Machine-learning estimates for possibly hypothetical materials (not calculations)

When the Ca1 Cd1 Cu1 Ge2 (1 0 3) surface [I-4m2, No. 119] is calculated with ML-r2SCAN, the DFT-r2SCAN H2O adsorption energy is -0.72 eV.
We ran ML-r2SCAN on the Co2 Mg1 Sn2 (1 0 1) surface [Pmmn, No. 59] and found that its DFT-r2SCAN NH3 adsorption energy is -1.04 eV.
When the (110) surface of HfTiCr4 [F-43m] is calculated with ML-r2SCAN, the E_ads(H) from r2SCAN is -1.23 eV.
We ran ML-RPBE on the Mg4 O6 Ru1 (01-15) surface [R-3c, No. 167] and found that its H adsorption energy (RPBE) is -0.71 eV.